{"compound": "InP/In₀.₆₂₅Al₀.₃₇₅As₀.₈₁₂₅P₀.₁₈₇₅ interface, (001) orientation, at the in-plane lattice constant of In₀.₂₅Ga₀.₇₅As", "method": "ML-HSE06 with spin–orbit coupling", "remark": "this method failed a lab check", "valence band offset of the first layer with respect to the second layer [eV]": -0.22}
{"compound": "ScPaS₄(011̄8) slab", "space_group": "R3̄m, no. 166", "system": "from the bulk band edges", "method": "ML-r2SCAN meta-GGA", "IP [eV]": 6.26}
{"compound": "RbC2N7O6", "space_group": "P-1", "method": "ML-r2SCAN meta-GGA", "estimated Eg [eV]": 2.71}
{"compound": "AuBi₂Sb₂(311̄) slab", "space_group": "C2/m, no. 12", "method": "ML-r2SCAN meta-GGA", "work function Φ [eV]": 4.24}
{"compound": "Ba₂NF", "space_group": "Fd3̄m, no. 227", "system": "neutral V_Ba defect, Ba-rich", "method": "ML-r2SCAN meta-GGA", "defect formation energy [eV]": 3.08}
{"compound": "YCu₂HWSe₅", "space_group": "Cm, no. 8", "system": "Cu_W defect, in the growth that favours it most", "method": "ML-r2SCAN with HSE06 band edges", "remark": "further charges may be stable", "defect formation enthalpy with the Fermi energy at midgap [eV]": 1.92}
{"compound": "NbPd₅P(001) slab", "space_group": "P4/mmm, no. 123", "method": "ML-DFT (PBEsol)", "surface energy γ [J m⁻²]": 1.21}
{"compound": "Y₀.₅La₀.₅InO₃/SrTi₀.₅Zr₀.₅O₃ interface, (001) orientation, at the in-plane lattice constant of KNbO₃", "method": "an ML model of a dielectric-dependent hybrid with spin–orbit coupling", "remark": "this method failed a lab check", "conduction band offset of the second layer with respect to the first layer [eV]": -0.62}
{"compound": "elpasolite Rb₂KBiF₆", "method": "ML-r2SCAN meta-GGA", "bulk modulus B0 [GPa]": 34.0}
{"compound": "FeTiCoB glass (atomic ratio Fe:Ti:Co:B = 69:10:5:16)", "method": "ML-r2SCAN meta-GGA", "remark": "a learned potential made the glass", "ΔE_form [eV/atom]": 0.00}
{"compound": "LaPt₅ in contact with SiGe (110)", "method": "ML-r2SCAN with HSE06 band edges", "remark": "this method failed a lab check", "electron injection barrier [eV]": 0.82}
{"compound": "B2AsN", "space_group": "R3m", "system": "interstitial H", "method": "an ML model of the study of a defect (r2SCAN+rVV10, against HSE06's band edges)", "remark": "further charges may be stable", "defect formation energy at mid-gap under the most favorable growth conditions [eV]": 2.96}
{"compound": "amorphous GaSiTe (atomic ratio Ga:Si:Te = 20:8:72)", "method": "ML-r2SCAN+rVV10", "remark": "a learned potential made the glass", "ΔE_form [eV/atom]": -0.11}
{"compound": "Ag7Au4In", "space_group": "C2/m", "method": "ML-r2SCAN meta-GGA", "plasma energy ħω_p [eV]": 7.28}
{"compound": "Sr3Fe2Ge2", "space_group": "Immm", "method": "ML-r2SCAN meta-GGA", "remark": "without LO-TO splitting", "ω_max(Γ) [cm^-1]": 255}
{"compound": "amorphous Si–Al–Sr–Y–O (19.4 at.% Si, 10.1 at.% Al, 6.4 at.% Sr, 1.5 at.% Y and 62.6 at.% O)", "method": "an ML model of a learned potential", "mass per unit volume [g cm⁻³]": 2.90}